Q: What does ML-r2SCAN meta-GGA give for a (1-10)-oriented surface of C<sub>12</sub>H<sub>12</sub>N<sub>2</sub>O<sub>3</sub>S in P-1 (from the bulk band edges)?
A: The ionisation energy is 5.5 eV.

Task: estimate the ML-r2SCAN meta-GGA result for a (100)-oriented surface of CaBr<sub>2</sub>·2H<sub>2</sub>O in Pbcn (from the bulk band edges).
Answer: ionisation energy 7.2 eV

Q: What does ML-r2SCAN meta-GGA give for a (101)-oriented surface of Al<sub>2</sub>CS in I-42d (from the bulk band edges)?
A: The ionisation energy is 6.0 eV.

Q: What does ML-HSE06 hybrid DFT give for a (11-20)-oriented surface of ZnMgO<sub>2</sub> in R3m (from the bulk band edges)?
A: The ionisation energy is 6.6 eV.